| crystal | space group | system | functional | result |
|---|---|---|---|---|
| tetragonal Ga₃NbZr₄ (3 1 0) surface | I4/mcm, #140 | - | ML-r²SCAN | E_surf 2.0 J/m² |
| BaAl2Sn2 | P4/nmm | Sn and Al on each other's sites, charge: 0 | ML-r²SCAN | site-exchange energy for two neighboring atoms 0.7 eV |